Estimates from a network trained on simulations for possibly hypothetical materials (not calculations):

Ba3Ti2O7 in Fmm2, Cr on Ti's site; ML-HSE06 (remark: further charges may be stable); (+1/0) level relative to the valence band maximum 1.14 eV
LaV$_{3}$S$_{9}$ in Pnma, S self-interstitial ($\mathrm{S_{i}}$); ML-HSE06 (remark: further charges may be stable); (+1/0) level relative to the valence band maximum 0.54 eV
lithium hexafluoroantimonate in R$\bar{3}$, Sb on the Li site ($\mathrm{Sb_{Li}}$); ML-r2SCAN with HSE06 band edges (remark: further charges may be stable); (+1/0) level relative to the valence band maximum 5.05 eV
Tb$_{4}$CO$_{4}$ in Cmc2$_{1}$, vacancy on the O sublattice ($\mathrm{V_{O}}$); ML-HSE06 (remark: further charges may be stable; 4f levels left out); (+1/0) level relative to the valence band maximum 1.40 eV